Machine-learning estimates, not calculations

ML-predicted DFT-HSE06 run on sinoite (disilicon dinitride oxide), nearest-neighbor V_Si–Fe_i pair (remark: shallow levels aren't counted) finished: acceptor level (0/−1) above E_v = 2.32 eV
ML-estimated DFT-HSE06 run on wurtzite aluminium nitride, nearest-neighbor Mg_Al–Si_N pair (remark: shallow levels aren't counted) finished: double acceptor level (−1/−2) above E_v = 3.43 eV
ML-predicted DFT-HSE06 run on baddeleyite-type hafnium(IV) oxide, nearest-neighbor As_Hf–Ba_Hf pair (remark: shallow levels aren't counted) finished: transition level (+1/−1) above E_v = 1.5 eV
ML-predicted DFT-HSE06 run on 4H-SiC (space group P63mc), Ti on Si's site next to interstitial Mn (remark: shallow levels aren't counted) finished: acceptor level (0/−1) above E_v = 2.73 eV
surrogate DFT-HSE06 run on β-Ga2O3 (space group C2/m), Li on Ga's site next to Na on Ga's site (remark: shallow levels aren't counted) finished: acceptor level (0/−1) above E_v = 1.61 eV
ML-predicted DFT-HSE06 run on indium gallium zinc oxide (InGaZnO4) (space group P2/m), nearest-neighbor La_Ga–N_O pair, chemically ordered alloy (remark: shallow levels aren't counted) finished: acceptor level (0/−1) above E_v = 2.1 eV
ML-predicted DFT-HSE06 run on beta-trisilicon tetranitride, nearest-neighbor C_Si–Sn_Si pair (remark: shallow levels aren't counted) finished: transition level (0/−2) above E_v = 3.95 eV
ML-estimated DFT-HSE06 run on HfZrO4 (space group Pc), B on Hf's site next to In on Hf's site, an ordered alloy (remark: shallow levels aren't counted) finished: donor level (+1/0) above E_v = 0.75 eV
ML-predicted DFT-HSE06 run on theta-aluminum(III) oxide (space group C2/m), nearest-neighbor Br_O–C_i pair (remark: shallow levels aren't counted) finished: acceptor level (0/−1) above E_v = 4.44 eV
ML-predicted DFT-HSE06 run on MgO (space group Fm-3m), Re on Mg's site next to a vacancy of O (remark: shallow levels aren't counted) finished: transition level (+4/+3) above E_v = 1.49 eV
estimated DFT-HSE06 run on C (space group Fd-3m), Ag on C's site next to As on C's site (remark: shallow levels aren't counted) finished: donor level (+1/0) above E_v = 0.48 eV
ML-DFT-HSE06 run on low quartz (silicon(IV) oxide), nearest-neighbor Y_Si–V_Si pair (remark: shallow levels aren't counted) finished: double acceptor level (−1/−2) above E_v = 4.47 eV
surrogate DFT-HSE06 run on cassiterite (tin(IV) oxide), nearest-neighbor C_O–W_Sn pair (remark: shallow levels aren't counted) finished: transition level (+8/+6) above E_v = 0.5 eV
surrogate DFT-HSE06 run on diamond cubic elemental silicon, nearest-neighbor Fe_i–Li_i pair (remark: shallow levels aren't counted) finished: double donor level (+2/+1) above E_v = 0.31 eV
surrogate DFT-HSE06 run on monoclinic zirconium(IV) oxide, nearest-neighbor Ga_Zr–Cl_i pair (remark: shallow levels aren't counted) finished: acceptor level (0/−1) above E_v = 2.63 eV
estimated DFT-HSE06 run on α-quartz germanium(IV) oxide, nearest-neighbor F_O–In_Ge pair (remark: shallow levels aren't counted) finished: donor level (+1/0) above E_v = 0.51 eV
ML-estimated DFT-HSE06 run on 2H-MoS2 (space group P63/mmc), Al on Mo's site next to Si on S's site (remark: shallow levels aren't counted) finished: triple acceptor level (−2/−3) above E_v = 1.27 eV
estimated DFT-HSE06 run on zinc-blende AlAs (space group F-43m), Ge on Al's site next to interstitial As (remark: shallow levels aren't counted) finished: double donor level (+2/+1) above E_v = 0.53 eV
estimated DFT-HSE06 run on cubic BAs (space group F-43m), As on B's site next to Ta on B's site (remark: shallow levels aren't counted) finished: triple donor level (+3/+2) above E_v = 0.14 eV
ML-DFT-HSE06 run on 2H-tungsten(IV) sulfide, nearest-neighbor Ga_W–Mo_W pair (remark: shallow levels aren't counted) finished: double acceptor level (−1/−2) above E_v = 0.57 eV
ML-DFT-HSE06 run on zinc-blende Si0.5Ge0.5, nearest-neighbor S_Si–Sb_Ge pair, chemically ordered alloy (remark: shallow levels aren't counted) finished: donor level (+1/0) above E_v = 0.99 eV
estimated DFT-HSE06 run on bixbyite diindium trioxide (space group Ia-3), nearest-neighbor Nb_In–Be_i pair (remark: shallow levels aren't counted) finished: transition level (+4/+3) above E_v = 2.24 eV
ML-estimated DFT-HSE06 run on red copper oxide (Cu2O) (space group Pn-3m), nearest-neighbor W_Cu–Ni_i pair (remark: shallow levels aren't counted) finished: double donor level (+2/+1) above E_v = 0.16 eV